KHg2F8 (P-1) by ML-DFT (r2SCAN) => α_s (opaque sample) 78.0 %
BaZn2 (P-6m2) by ML-DFT (r2SCAN) => α_s (opaque sample) 35.9 %